compound; method; remark; work of separation [J/m²]
cubic C(100) with an AuBr(001) overlayer; ML-r2SCAN+rVV10; this method failed a lab check; 0.4
Hf3AlN(001) with a Pd16S7(110) overlayer; ML-r2SCAN+rVV10; this method failed a lab check; 4.2
Cmcm Nb2B3(111) on Fm-3m HgF2(111); ML-r2SCAN+rVV10; this method failed a lab check; 2.6
Pmc21 ScAlN2(010) [wurtzite (10-10)] on Fm-3m NiO(100); ML-r2SCAN+rVV10; this method failed a lab check; 1.8
P6/mmm TaB2(0001) on Fm-3m Cu(100), fit 3; ML-r2SCAN+rVV10; this method failed a lab check; 4.4
Ag2GeS3(100) with a hexagonal La(0001) overlayer; ML-r2SCAN+rVV10; this method failed a lab check; 3.0
P-3m1 HfTe2(0001) on I4/mmm Ca4Sb2O(001); ML-r2SCAN+rVV10; this method failed a lab check; 0.4
Ge2ON2(010) with a t-ZrO2(001) overlayer; ML-r2SCAN+rVV10; this method failed a lab check; 2.3
YPd3(100) with an Ag3AsS4(010) overlayer; ML-r2SCAN+rVV10; this method failed a lab check; 2.3
Cs2SnCl6(100) with a Ti3AlC2(0001) overlayer; ML-r2SCAN+rVV10; this method failed a lab check; 1.2
P21/m HfSe3(001) on F-43m AgI(110); ML-r2SCAN+rVV10; this method failed a lab check; 0.2
ZnGa2O4(110) with a PtGe(001) overlayer; ML-r2SCAN+rVV10; this method failed a lab check; 1.4
ZnCN2(100) with a Co2FeAl(100) overlayer; ML-r2SCAN+rVV10; this method failed a lab check; 1.5
Cr(100) with an InP(110) overlayer; ML-r2SCAN+rVV10; this method failed a lab check; 2.2
RbNdSe2(10-11) with a Pt2Te3(0001) overlayer; ML-r2SCAN+rVV10; this method failed a lab check; 0.2
SiS2(010) with a hexagonal MoTe2(0001) overlayer; ML-r2SCAN+rVV10; this method failed a lab check; 0.2